Neural-network predictions for known or invented materials.

We ran ML-r2SCAN+rVV10 on LiInUS3 (Cmcm) and found that its predicted VBM–CBM gap is 0.45 eV.
When Ta15GaP2Pd7W33 (Cm) is calculated with ML-r2SCAN, the plasma frequency ω_p is 2.82 eV.
When glassy germanium-tellurium-selenium (21 at.% Ge, 33 at.% Te and 46 at.% Se) is calculated with ML-HSE06 (remark: a learned potential made the glass), the predicted band gap excluding tail states is 1.80 eV.
When La3Pt3Si (Imm2) is calculated with ML-r2SCAN, the ΔE_f is -1.16 eV per atom.
We ran an ML model of a dielectric-dependent hybrid + SOC on PbTi0.5Sn0.5O3/Y0.5La0.5ScO3 (substrate: SrTiO3(001)) (remark: this method failed a lab check) and found that its conduction band offset ΔE_c (positive if lower in PbSn0.5Ti0.5O3) is 2.42 eV.
We ran ML-r2SCAN on Zr2Sn2Se5S (R3) and found that its ε_∞ (r2SCAN) is 12.0.
When C on As's site in Ba2SrAs4 (Fdd2) is calculated with ML-HSE06 (remark: further charges may be stable), the trap level E_t − E_v (0/-) is 1.10 eV.
We ran ML-r2SCAN+rVV10 with HSE06 band edges on Ta(110)/ThO2(111) and found that its electron Schottky barrier is 1.75 eV.